Machine-learning estimates, not calculations

Crystal & Theory & Remark & Work of separation [J/m²] \\
\hline
tetragonal YSi$_{2}$(103) covered by β-WP$_{2}$(010) & ML-estimated r2SCAN+rVV10 & - & 1.52 \\
tetragonal MnPd(110) covered by orthorhombic PdSi(011) & ML-estimated r2SCAN+rVV10 & - & 2.85 \\
cubic ScPdSb(110) covered by tetragonal Ti$_{3}$Ge(101) & ML-estimated r2SCAN+rVV10 & this method failed a lab check: work of separation & 2.43 \\
B2 YAg(111) covered by C15 LuIr$_{2}$(111) & ML-estimated r2SCAN+rVV10 & - & 4.4 \\
Ca(111) on HfO2(100) (polar orthorhombic hafnia structure) & ML-estimated r2SCAN+rVV10 & this method failed a lab check: a work of adhesion's change between two substrates & 1.67 \\
tetragonal CuAu(001) covered by rhombohedral PdCoO$_{2}$(01$\bar{1}$2) & ML-estimated r2SCAN+rVV10 & - & 2.37 \\
1T-PtTe$_{2}$(0001) covered by orthorhombic YGe(010) & ML-estimated r2SCAN+rVV10 & - & 1.28 \\
cubic CrN(100) covered by loellingite FeAs$_{2}$(101) & ML-estimated r2SCAN+rVV10 & - & 1.42 \\
orthorhombic Y$_{3}$GaO$_{6}$(110) covered by fcc Al(100) & ML-estimated r2SCAN+rVV10 & this method failed a lab check: work of separation & 1.03 \\
tetragonal Ti$_{2}$N(111) covered by bcc Na(110) & ML-estimated r2SCAN+rVV10 & - & 1.09 \\
rock-salt CdO(100) covered by hexagonal Ti$_{2}$GaC(0001) & ML-estimated r2SCAN+rVV10 & this method failed a lab check: work of separation & 5.2 \\
pyrochlore Ca$_{2}$Nb$_{2}$O$_{7}$(110) covered by cubic ThN(100) & ML-estimated r2SCAN+rVV10 & this method failed a lab check: work of separation & 1.77 \\
α-Ti$_{3}$AlC$_{2}$(0001) covered by tetragonal TiSb$_{2}$(112) & ML-estimated r2SCAN+rVV10 & - & 3.52 \\
orthorhombic PtF$_{4}$(010) covered by cubic CoSi$_{2}$(110) & ML-estimated r2SCAN+rVV10 & this method failed a lab check: work of separation & 3.43 \\
tetragonal TeO$_{2}$(110) covered by olivine-type Ca$_{2}$GeO$_{4}$(100) & ML-estimated r2SCAN+rVV10 & - & 0.84 \\
P63/mmc WSe2(0001) on Cmc21 Ag2GeS3(010) & ML-estimated r2SCAN+rVV10 & - & 0.32 \\
P63/mmc Ti(0001) on P-6m2 NbN(10-11) & ML-estimated r2SCAN+rVV10 & - & 4.24 \\
orthorhombic In$_{4}$Se$_{3}$(100) covered by fcc Al(100) & ML-estimated r2SCAN+rVV10 & this method failed a lab check: work of separation & 0.93 \\
hexagonal La(0001) covered by cubic Ir(100) & ML-estimated r2SCAN+rVV10 & - & 4.73 \\
orthorhombic NiSi(001) covered by hexagonal LiPd(0001) & ML-estimated r2SCAN+rVV10 & - & 3.27 \\
orthorhombic SiSe$_{2}$(100) covered by rhombohedral MoB$_{2}$(10$\bar{1}$4) & ML-estimated r2SCAN+rVV10 & this method failed a lab check: work of separation & 0.6 \\
orthorhombic RuGa$_{2}$(001) covered by orthorhombic Fe$_{3}$C(110) & ML-estimated r2SCAN+rVV10 & this method failed a lab check: work of separation & 3.45 \\
La(111)/Na$_{2}$O(111) (antifluorite structure) interface & ML-estimated r2SCAN+rVV10 & this method failed a lab check: a work of adhesion's change between two substrates & 0.85 \\
β′-NbRu(110) covered by trigonal NiTe$_{2}$(0001) & ML-estimated r2SCAN+rVV10 & - & 2.52 \\